Within ML-r²SCAN with HSE06 band edges, P on the O site in ordered In0.25Ga1.75O3 in P-1, no. 2 (optimal growth conditions for forming the defect) (remark: further charges may be stable) is found to have a formation energy with Fermi level in mid gap of 2.99 eV.
Within ML-DFT (r2SCAN), Gd4Ga6O15 in Ima2, no. 46 is found to have an electronic permittivity by r2SCAN of 3.93.